Surrogate-model predictions

estimated HSE06 run on wurtzite gallium nitride (P63mc), interstitial O adjacent to N-site C finished: E_b (energy released on pairing) for C_N^{0} + O_i^{+} ⇌ (C_N-O_i)^{+} = 1.97 eV
ML-estimated HSE06 run on 3C-silicon carbide (F-43m), Si-site Ta adjacent to C-site P finished: E_b (energy released on pairing) for neutral pair from neutral constituents = -0.18 eV